Estimates from a network trained on simulations for known or invented materials (not first-principles results)

Q: What does ML-r2SCAN with spin–orbit coupling give for monoclinic Nb2CoIrGe2 [Pm]?
A: The valence spin splitting is 0.0 meV.

Q: What does ML-r2SCAN+U give for orthorhombic CdNiGeO4 [Imma]?
A: The longitudinal sound speed is 6.3 km/s.